Estimated by a model fitted to DFT

Calculations on Be on Cu's site next to interstitial vanadium (V, which isn't a vacancy) in Cu2O [Pn-3m] with estimated HSE06 yield a binding energy of the complex for neutral pair from neutral constituents (energy cost of separating the pair) of 0.84 eV. Calculations on a nearest-neighbor pair of interstitial lithium and interstitial fluorine in germanium with surrogate HSE06 yield a binding energy, neutral complex from neutral partners of 1.3 eV. Calculations on a complex of an arsenic atom occupying an oxygen site and magnesium substituting for silicon in α-quartz SiO2 [P3221] with ML-HSE06 yield a binding energy (positive if they attract) (Fermi level at mid-gap) of 2.65 eV. With ML-predicted HSE06, we obtain for the 1NN complex of a single Si atom replacing O with an interstitial O atom in polar orthorhombic HfO2 a binding energy (positive if they attract) (between neutral defects) of 4.08 eV. With ML-estimated HSE06, we obtain for O on N's site next to P on B's site in h-BN a binding energy of the pair in charge state 0 of 2.63 eV. With ML-predicted HSE06, we obtain for a complex of La in place of one Al atom and Sc at an Al site in corundum (Al2O3) an energy released by the reaction La_Al(+2) + Sc_Al(0) → La_Al–Sc_Al(+2) of 0.37 eV. With ML-predicted HSE06, we obtain for B occupying one Hf site next to C substituting for O in HfZrO4 [Pc] (an ordered alloy) a stabilization energy of the pair in B_Hf(-1) + C_O(+6) → B_Hf–C_O(+5) of 4.19 eV. With ML-HSE06, we obtain for one Li atom in an interstitial position and the Si monovacancy side by side in β-Si3N4 [P63/m] a stabilization energy of the pair in v_Si(-2) + Li_i(+1) → v_Si–Li_i(-1) of 3.12 eV.